Machine-learning estimates, not calculations

We ran ML-predicted HSE06 on a nearest-neighbor pair of Sc replacing a Si atom and substitutional Cl on the C sublattice in 4H-SiC (remark: shallow levels aren't counted) and found that its transition level for +2/+1 relative to the VBM is 2.3 eV.